Estimates, from a fitted model

Columns: ML-estimated thermal conductivity [W m⁻¹ K⁻¹]; ML-estimated volume per atom [Å³]
Bi2SBr2O11 = 0.96, 15.10
P63/mmc GaFe3S2 = 4.86, 14.35
Ag₃SiP₇ = 1.60, 19.04
ZrBr₂.₉₀₇Te₀.₃₂₃ = 1.10, 31.0
YVS₄ = 2.62, 22.0
RbPO2 = 1.74, 18.64
La₆Ga₂GeSe₁₄ = 0.80, 26.3
ordered KI₀.₅Cl₀.₅ = 2.42, 37.5
CrSiS₃ = 2.78, 19.18
Sr(HO)2 = 8.1, 11.96
As2RuO7 = 7.6, 12.30
CeOPSe2 = 1.23, 22.5
Mn₃Ge₂S₆ = 2.38, 20.3
MgAsGeP = 9.7, 23.0
GaSb₀.₈₁P₀.₁₉ = 7.2, 26.6
Ba₀.₆Ca₀.₄Cl₂ = 1.11, 28.7
Pb0.97Sn0.03S = 1.75, 26.1
Cu₀.₂₀₁₆Cd₀.₈₀₆₄Mg₀.₉₈₄Fe₀.₀₀₅Mn₀.₀₀₃C₂O₆ = 4.43, 10.32
Li₂Lu₂TlF₉ = 1.40, 12.98
ordered Mg₀.₂Hg₀.₈Te = 0.92, 33.3
Ca₀.₈₅Cu₀.₁₅O = 4.79, 13.28
Mg(InTe₂)₂ = 1.36, 34.4
Al₂SnHgSe₅ = 0.90, 26.5
Rh₀.₉₅Ti₀.₀₅Se₁.₉₆ = 3.98, 18.13
Ag₃In(VO₄)₂ = 1.04, 13.28
KPr₃As₅ = 4.24, 26.7
Pd0.2Ba0.8O = 1.60, 18.21
rhombohedral Cs₄CdAs₂ (R3̄m, no. 166) = 0.65, 46.1
Hg0.82Cd0.18Te = 0.92, 33.7
tetragonal YBrTe (P4/nmm, no. 129) = 2.06, 34.0
S₂HgGe = 1.61, 23.8
Cs₆PdPbBr₁₂ = 0.389, 40.8